# Surrogate-model predictions

According to ML-RPBE, a (001) slab of Y2Mo3Si4 in #14 has a DFT-RPBE OH adsorption energy of -1.56 eV.
According to ML-DFT-r2SCAN, Mg8In11Cu6Pt7 in #139 has a plasma frequency of 5.32 eV.